formula  symmetry  system  theory  result
Ra6PbGeO2  Pmc21  (010) surface  ML-RPBE  E_ads(N) from RPBE 0.08 eV
SrLa4Cr5O15  Amm2, orthorhombic  (102)-oriented surface  ML-r2SCAN  E_ad of F using r²SCAN -1.87 eV